Estimated by a model fitted to DFT

1. HfO₂ (space group #29), pair made of N in an interstitial position and an I-for-O substitution: estimated HSE06 (remark: shallow levels aren't counted) (4+/5+) CTL above the VBM 0.3 eV
2. zinc-blende GeSi (space group #216), pair made of Ni in an interstitial position and a S-for-Ge substitution, ordered alloy structure: ML-estimated HSE06 association energy (S_{Ge}⁰ + Niᵢ⁰ -> (S_{Ge}–Niᵢ)⁰, > 0 is attractive) 0.56 eV
3. alpha-quartz O₂Si, pair made of Li in an interstitial position and Cu in an interstitial position: ML-estimated HSE06 (remark: shallow levels aren't counted) (2+/3+) CTL above the VBM 0.89 eV
4. monoclinic O₂Zr, Ru hopping between interstitial positions, charge state 0: ML-estimated r2SCAN migration barrier 2.51 eV